Learned estimates of DFT results for materials that may not exist (not calculations).

BaZrxTi1−xO3 (x = 0.5)/PbSnO3 interface grown on Ba0.5Sr0.5TiO3(001) by an ML model of a dielectric-dependent hybrid+SOC (remark: this method failed a lab check) -> electron barrier from the first layer into the second -0.41 eV
BeAl2SiO6 in P21/c by ML-r2SCAN meta-GGA -> predicted band gap 6.70 eV
TmOPd6 in P4/mmm, (201) surface by ML-r2SCAN meta-GGA -> work function 4.58 eV
CaRa3F8 (calcium radium fluoride) in Cm by ML-r2SCAN meta-GGA -> energy of formation -3.92 eV per atom
AgMnAsO4 in Pnma by ML-r2SCAN meta-GGA -> energy of formation -1.37 eV per atom
HfZr24Mn3Pt intermetallic in Pmn2_1 by ML-r2SCAN meta-GGA -> bulk modulus 94 GPa
monoclinic Cu6Sn5(100) contact on tetragonal BiOCl(001) by ML-r²SCAN+rVV10 with HSE06 band edges (remark: this method failed a lab check) -> electron barrier -0.31 eV
Rb3VO4 (rubidium orthovanadate) in P6_3 by ML-r2SCAN meta-GGA (remark: without LO-TO splitting) -> top optical phonon 875 cm⁻¹